- Mn2WPd [P2/c, #13]: ML-PBEsol Young's modulus 261 GPa